Machine-learning estimates, not calculations

1. zinc-blende InP (space group F-43m), nitrogen interstitial beside niobium substituting for indium: estimated HSE06 binding energy for Nb_In(+1) + N_i(-1) → Nb_In–N_i(0) 1.09 eV
2. monoclinic HfO2, Ni on Hf's site next to interstitial F: ML-estimated HSE06 reaction energy gain for Ni_Hf(0) + F_i(0) → Ni_Hf–F_i(0) 1.04 eV
3. diamond cubic Si (space group Fd-3m), interstitial vanadium complexed with a S substitutional: ML-estimated HSE06 pair binding energy (S$_{\mathrm{Si}}$[0] + vanadium$_{\mathrm{i}}$[+1] -> (S$_{\mathrm{Si}}$-vanadium$_{\mathrm{i}}$)[+1], energy released on pairing) 1.6 eV
4. rhombohedral LiTaO3, W_i carrying total charge +3: ML-predicted HSE06 migration barrier 2.46 eV
5. hafnon, HfSiO4, substitutional Be on the Si site with an extra N atom between lattice sites as its nearest neighbour: ML-predicted HSE06 (remark: shallow levels aren't counted) +1/0 level, VBM-referenced 1.92 eV
6. α-quartz SiO2, gallium atom occupying an oxygen site next to gallium on the silicon site: ML-HSE06 (remark: shallow levels aren't counted) thermodynamic +4/+3 level above the valence band 0.64 eV
7. zinc-blende GaAs, Re on Ga's site next to Zn on Ga's site: ML-predicted HSE06 binding energy (attraction positive) for Re_Ga(+1) + Zn_Ga(-1) → Re_Ga–Zn_Ga(0) 0.33 eV
8. tetragonal SrTiO3 (space group I4/mcm), Fe_Sr-Fe_Ti complex: ML-estimated HSE06 (remark: shallow levels aren't counted) thermodynamic -1/-2 level above the valence band 2.95 eV